| formula | space group | case | functional | remark | result |
|---|---|---|---|---|---|
| I4/mcm CoSn2(101) on 4H SiC(0001)B, fit 2 | - | - | ML-r²SCAN+rVV10 | this method failed a lab check | work of separation per unit area 2.48 J m⁻² |
| orthorhombic Ag2 Pd5 Rh3 Zr10 | Cmmm | neutral Va_{Pd}, Pd-rich growth conditions | ML-r²SCAN | - | E_f 2.13 eV |
| AlN | P63mc | Si on Al's site | ML-PBE0 | further charges may be stable | charge-state transition level (+1/0) referenced to the VBM 5.78 eV |
| monoclinic Cl3 Mg1 Rb1 | C2 | - | ML-r²SCAN | - | effective mass of holes 3.7 m_0 |
| orthorhombic Li1 Ni2 O4 Sc1 | Cmmm | (100) facet | ML-r²SCAN | - | surface energy per unit area 1.03 J m⁻² |
| non-crystalline Si29.4Ca6.1Pb5.3O37.3N21.9 | - | - | ML-r²SCAN | a learned potential made the glass | static relative permittivity εr 9.3 |
| Al dissolved in Au at 550 K | - | - | ML-r²SCAN | - | ΔG_seg at grain boundaries -0.29 eV |
| Tl2WO4 | C2/m | (010) surface | ML-r²SCAN+rVV10 | - | valence band maximum below the vacuum level 6.04 eV |
| trigonal Cr9 Cu2 S16 V1 | P3 | - | ML-r²SCAN | - | B0 94 GPa |
| non-crystalline Si19.7Y9.3Ta8.2O41.5N21.4 | - | - | ML-r²SCAN | a learned potential made the glass | formation energy per atom -2.44 eV per atom |
| triclinic Ge8 S1 Se7 | P-1 | - | ML-r²SCAN and r²SCAN+rVV10 | - | electronic contribution to the dielectric constant 12.4 |
| monoclinic Al7 Te3 | C2/m | (001) facet | ML-r²SCAN+rVV10 | - | surface energy per unit area 0.30 J m⁻² |
| In0.3125Al0.3125Ga0.375N/GaN on Al0.625Ga0.375N(0001) | - | - | ML-HSE06 + spin-orbit coupling | this method failed a lab check | band offset CBM(GaN) − CBM(In0.3125Al0.3125Ga0.375N) 0.55 eV |
| orthorhombic Na1 Sb1 Zn1 | Pnma | (100) facet, from the bulk band edges | ML-HSE | - | valence band maximum below the vacuum level 2.66 eV |
| monolayer SnS on TiN(100) | - | - | ML-r²SCAN+rVV10 with HSE06 band edges | this method failed a lab check | ΦBn 0.27 eV |
| monoclinic Br4 Cs2 Np1 O2 | C2/m | (100) facet | ML-r²SCAN | - | valence band maximum below the vacuum level 6.11 eV |
| tetragonal Cu1 Ni2 Pt4 Zn1 | P4mm | - | ML-r²SCAN | - | B0 218 GPa |
| non-crystalline Si16.8Sc10.6Y9.2O63.4 | - | - | ML-r²SCAN with HSE06's shift | a learned potential made the glass; this method failed a lab check | predicted optical band gap Eg from the Tauc plot 6.07 eV |
| tetragonal As1 Nb3 P6 S24 | P-42m | - | ML-r²SCAN | - | formation energy per atom -0.47 eV per atom |
| tetragonal Cr1 Ge2 O8 Pa1 | I-4m2 | - | ML-r²SCAN+U | - | average electron effective mass 5.3 m_0 |
| triclinic Ag1 Li3 Rb4 S12 Ti4 | P-1 | - | ML-r²SCAN | - | formation energy per atom -1.47 eV per atom |
| Cu3Au (111)/TiSi2 (111) (C54 type) stack | - | - | ML-r²SCAN+rVV10 | this method failed a lab check | interface separation energy 2.50 J m⁻² |
| amorphous Si23Se48S29 | - | - | ML-r²SCAN+D3 | a learned potential made the glass | formation energy per atom -0.33 eV per atom |
| HfB12 | Fm-3m | (211) surface | ML-r²SCAN | - | surface energy per unit area 2.80 J m⁻² |
| GaAs0.625Sb0.375/GaP on In0.0625Ga0.9375As(001) | - | - | ML-HSE06 + spin-orbit coupling | this method failed a lab check | band offset VBM(GaAs0.625Sb0.375) − VBM(GaP) 0.77 eV |
| Re (0001)/MnP-type PdSi (111) stack | - | - | ML-r²SCAN+rVV10 | this method failed a lab check | interface separation energy 3.83 J m⁻² |
| amorphous Ga60Al40 oxynitride with 32% N | - | - | ML-r²SCAN | a learned potential made the glass | predicted band gap including tail states 2.57 eV |
| orthorhombic B2 Nb1 O6 Tl1 | Pna2_1 | Eu_{Tl} | ML-r²SCAN with HSE06 band edges | further charges may be stable | charge-state transition level (+1/0) referenced to the VBM 3.47 eV |
| trigonal In2 Pd2 Sc1 | P-3m1 | - | ML-r²SCAN | - | B0 108 GPa |
| Pnma NiGe(011) on Ia-3d Y3Al5O12(100) | - | - | ML-r²SCAN+rVV10 with HSE06 band edges | this method failed a lab check | ΦBn 2.16 eV |
| a-Nb0.7Si0.3S1.43N0.61 deposited on InP | - | - | ML-r²SCAN with hybrid band edges | a learned potential made the glass; this method failed a lab check | conduction band offset (CBO, barrier for electrons) 1.30 eV |
| triclinic Cs2 O16 Sc2 V3 Y3 | P-1 | - | ML-r²SCAN | - | predicted VBM–CBM gap 3.55 eV |